Surrogate-model predictions

| crystal | space group | case | functional | result |
|---|---|---|---|---|
| wurtzite GaN | P63mc | nearest-neighbour pair of the Li_Ga substitutional defect and an interstitial Cu atom | estimated HSE06 | neutral-state association energy 5.53 eV |
| polar orthorhombic HfO2 | - | P occupying one Hf site in the first coordination shell of Si substituting for Hf | ML-predicted HSE06 | charge-conserving binding energy for P_Hf(+1) + Si_Hf(0) → P_Hf–Si_Hf(+1) 0.98 eV |